Cs3Rb3HCl3F2 [P21/c]
functional: ML-DFT-HSE06
estimated bandgap: 4.66 eV

Cs2OsO3 [Cmcm], (130) face
functional: ML-DFT-r2SCAN
surface energy σ: 0.23 J/m²

TiB(210) with a W(110) overlayer
functional: ML-r2SCAN+rVV10
remark: this method failed a lab check
separation work: 5.08 J/m²

HfTe2S [P21/m], (20-1) face
functional: ML-rev-vdW-DF2
work function: 4.77 eV

Ni4B3 on ZnO(0001)
functional: ML-r2SCAN with HSE06 band edges
remark: this method failed a lab check
Schottky barrier Φn: -0.31 eV

I-doped Rh at 700 K
functional: ML-DFT-r2SCAN
segregation free energy at grain boundaries (ΔF_seg): -1.30 eV

Nd2Zn5Ge3 [P4mm], (001) face
functional: an ML model of the study of adsorption in HSE06 (starting from r2SCAN's structures)
HSE06 adsorption energy of H2O: -0.56 eV

amorphous Y68Si32 oxynitride with 32% N
functional: ML-DFT-r2SCAN
remark: a learned potential made the glass
εs: 16.4

Ca17HgSb6(BO3)6 [P31m]
functional: ML-DFT-PBEsol
shear modulus: 36.3 GPa

Ti2CuGe4 [Cmcm], (111) face
functional: ML-DFT-r2SCAN
work function: 4.42 eV

LiW2O4F5 [P-1]
functional: ML-r2SCAN+rVV10
B0: 28.9 GPa

amorphous Hf81Si19 oxynitride with 50% N
functional: ML-r2SCAN+rVV10
remark: a learned potential made the glass
ΔE_form: -2.55 eV per atom

BaWO4(001) with a Cu(001) overlayer
functional: ML-r2SCAN+rVV10
remark: this method failed a lab check
separation work: 0.63 J/m²

interface of Al0.1875In0.8125As with InP0.875As0.125, coherently strained to (110)-oriented InP
functional: ML-HSE06 + SOC
remark: this method failed a lab check
barrier height for electrons going from In0.8125Al0.1875As to InAs0.125P0.875: 0.10 eV

Mo8P [Fmm2]
functional: ML-DFT-r2SCAN
B0: 263 GPa

RbNbMoO6 [P3]
functional: ML-PBE0
estimated bandgap: 5.58 eV

Mg2TiSe4 [Imma], neutral vacancy on the Se sublattice (VSe), Se-rich
functional: ML-DFT-r2SCAN
defect formation energy: 2.32 eV

TiNi12La3 [Im-3m], (111) face
functional: ML-DFT-r2SCAN
surface energy σ: 1.39 J/m²

Sr3Sm4O9 [R32], (10-11) face, from the bulk band edges
functional: ML-DFT-r2SCAN
remark: 4f levels left out
ionisation energy: 4.94 eV

Cd6SeS5 [C2/m], Se on S's site
functional: ML-r2SCAN with HSE06 band edges
remark: further charges may be stable
(+/0) donor level above the valence band: 0.10 eV

a-ZrO2 with a crystalline TaZrC2 metal gate
functional: ML-DFT-r2SCAN
remark: a learned potential made the glass; this method failed a lab check
effective workfunction Φ_eff: 3.87 eV

MgIn2S4 [R-3m], (01-18) face, from the bulk band edges
functional: ML-r2SCAN+rVV10
ionisation energy: 6.02 eV

IrGa on GaN(0001)
functional: ML-r2SCAN with HSE06 band edges
remark: this method failed a lab check
Schottky barrier Φn: 0.99 eV

glassy Si21.1Ca15.2Hf5.9O34.6N23.1
functional: ML-r2SCAN+rVV10
remark: a learned potential made the glass
Young's modulus E: 109 GPa

BaCo2Pd [R-3m]
functional: ML-DFT-r2SCAN
B0: 64 GPa

a-Ti0.6Ho0.4O1.8 in contact with GaN
functional: ML-r2SCAN with hybrid band edges
remark: a learned potential made the glass; this method failed a lab check; 4f levels left out
conduction-edge offset (barrier for electrons): 0.93 eV

In2HfO5 [Cmcm]
functional: ML-DFT-r2SCAN
estimated bandgap: 2.98 eV

Li2Ba2ThS5 [P21]
functional: ML-r2SCAN+rVV10
formation energy per atom: -2.16 eV per atom

Ca3VGe3Bi3Mo3O25 [P-1]
functional: ML-DFT-r2SCAN
effective mass of a hole (m*h): 4.2 m_e

Mg3Rh5P2 [P4/mbm]
functional: ML-DFT-r2SCAN
plasma frequency: 3.63 eV

glassy Si-doped Al2O3 (22 cation % Si)
functional: ML-DFT-HSE06
remark: a learned potential made the glass
estimated Eg including tail states: 5.42 eV

amorphous Ge42Se18S40
functional: ML-DFT-r2SCAN
remark: a learned potential made the glass
εs: 12.9